ML-r2SCAN+rVV10 gives C18H12MnN2O4 [P-1] an electron effective mass of 5.2 m_e.

ML-r2SCAN with HSE06 band edges predicts that K on Ba's site in Ba3(BO3)As [P63/mmc] (in the growth that favours it most) (remark: further charges may be stable) has a defect formation energy at mid-gap of -0.28 eV.

ML-r2SCAN and r2SCAN+rVV10 gives orthorhombic Cs2GePd3S8 [Fmmm, #69] an optical permittivity ε_opt of 5.66.

ML-r2SCAN+rVV10 predicts that glassy HfAlMgSiON (18.5 at.% Hf, 12.9 at.% Al, 8.6 at.% Mg, 3 at.% Si, 28.4 at.% O and 28.4 at.% N) (remark: a learned potential made the glass) has a density ρ of 6.60 g/cm3.

ML-r2SCAN+rVV10 with HSE06 band edges predicts that tetragonal yttrium disilicide (001)/tantalum(V) nitride (110) (remark: this method failed a lab check) has a Schottky barrier Φn of 0.21 eV.

ML-HSE06 gives F_{O} in orthorhombic Be2SiON2 [Cmc21, #36] (remark: further charges may be stable) a donor level (1+/0) above Ev of 5.07 eV.

ML-r²SCAN gives orthorhombic ordered Ta0.5Nb0.5Pd [Pmc21, #26] an E_form of -0.28 eV/atom.

ML-HSE06 gives trigonal LuSrIO6 [P312, #149] a predicted VBM–CBM gap of 4.33 eV.

ML-r2SCAN+rVV10 gives Na3Sr3Sb2P [P-1] a hole eff. mass of 0.73 m_e.

ML-r²SCAN gives triclinic Ti26Hf27LaN54 [P-1, #2] a predicted VBM–CBM gap of 0.00 eV.

ML-r²SCAN gives crystalline WFe deposited on a-HfO2 (remark: a learned potential made the glass) an unrelaxed work of adhesion of 2.96 J m-2.

ML-r²SCAN predicts that the (101) surface of Ba2GaO3F [P4/nmm] has a surface energy σ of 0.72 J m-2.

ML-r2SCAN+D3 gives glassy Se-Ge-Si-S (24 at.% Ge, 22 at.% Si and 15 at.% S, balance Se) (remark: a learned potential made the glass) a formation energy per atom of -0.25 eV/atom.

ML-r²SCAN gives trigonal Cu2HfAs2(0001) surface [P-3m1, #164] a work function of 4.56 eV.

ML-r2SCAN+rVV10 gives triclinic Ag4HfLiRbBr8Cl6 [P-1, #2] a predicted VBM–CBM gap of 0.15 eV.

ML-r²SCAN gives trigonal Ag2Cu3Ga3Zn8Sc2 [P3m1, #156] a predicted VBM–CBM gap of 0.00 eV.

ML-r²SCAN gives crystalline W3Si deposited on a-Al2O3 (remark: a learned potential made the glass; this method failed a lab check) a metal gate effective work function of 4.34 eV.

ML-r²SCAN predicts that orthorhombic RhMn3V4 [Pmmm, #47] has a plasma energy ħω_p of 4.24 eV.

ML-r²SCAN predicts that tetragonal Al7Ga2Pt(1 0 3) surface [P4/mnc, #128] has a work function of 4.21 eV.

ML-r2SCAN+rVV10 gives C13H17Cl2NTe [P21] an electron effective mass of 4.7 m_e.

ML-r²SCAN predicts that rhombohedral Zn3SrO4 [R-3m, #166] has a static dielectric constant of 19.5.

ML-r²SCAN gives rhombohedral ZnSr3O4(0001) surface [R3m, #160] a surface energy σ of 0.52 J m-2.

ML-r2SCAN+rVV10 predicts that monoclinic C12H14PdO7N2 [C2/c, #15] has a hole eff. mass of 11.4 m_e.

ML-r²SCAN gives crystalline Al3W on amorphous Al2O3 (remark: a learned potential made the glass) an unrelaxed work of adhesion of 1.75 J m-2.